Machine-learning estimates for real and hypothetical materials.

(112)-oriented YSc₄Ag₅ surface (P4/mmm) / ML-r2SCAN / work function 3.48 eV
(11̄2)-oriented Sr₅CdTeO₆F₆ surface (P1) / ML-r2SCAN / surface energy 0.68 J/m2
Ba₀.₅Sr₀.₅Zr₀.₂₅Ti₀.₇₅O₃/AgSbO₃ heterojunction grown on CaHfO₃(001) / an ML model of a dielectric-dependent hybrid+SOC (remark: this method failed a lab check) / hole barrier from the first layer into the second -0.56 eV
MgZrSc₂Ti₂O₁₀ (P1), at 300 kelvin / ML-r2SCAN / isotopically pure lattice thermal conductivity 5.4 W/(m K)